ML estimates for possibly hypothetical materials

Nb₃Y₃Ac₂Sb₂O₂₀ (space group P1, No. 1) by ML-r²SCAN → averaged LO-phonon energy E_LO 63 meV
BiYO₃ (space group Pnma, No. 62) by ML-r²SCAN → longitudinal wave velocity 5.1 km s⁻¹
MoAg₂Br₆ (space group R-3, No. 148) by ML-r²SCAN+rVV10 → minimum unscreened plasma frequency 0.8 eV
V₂TiO₆ (space group P2₁/m, No. 11) by ML-r²SCAN → electron DOS mass m_de 5 m0
SnW₂Se₆ (space group C2/m, No. 12) by ML-r²SCAN+rVV10 → S-wave velocity V_S 1.7 km s⁻¹
MgCoBr4 (space group R-3m) by ML-r²SCAN+U+rVV10 → splitting between the lowest CB and the next like-spin CB 0.3 eV
Bi (0001)/YVO₄ (100) (zircon type) interface by ML-r²SCAN+rVV10 (remark: this method failed a lab check) → Young's contact angle 86 deg
Zr2Ga6C3 (space group P63/mmc) by ML-r²SCAN → interband contribution to ε_2 at 0.5 eV 32